* Zn in the Al matrix (T = 450 K): ML-DFT (r2SCAN) free energy of grain boundary segregation -0.16 eV
* MgCu3Zn9 in C2/m, (120) surface: ML-DFT (r2SCAN) WF 4.31 eV
* CuAu(101) deposited on LaOBr(001): ML-r2SCAN+rVV10 (remark: this method failed a lab check) separation work 0.38 J m⁻²
* Sn3Ir on a-Al2O3, interfacial oxygen 2 nm⁻²: ML-DFT (r2SCAN) (remark: a learned potential made the glass) unrelaxed work of separation 1.24 J m⁻²